ML estimates (not first-principles results):

Cs2SnTe2S [P-1, no. 2]; ML-r2SCAN+rVV10; formation enthalpy: -0.96 eV/atom